In2Ga5Nb (Immm, No. 71); ML-r2SCAN; 12 component of the elastic stiffness tensor in Voigt notation: 51 GPa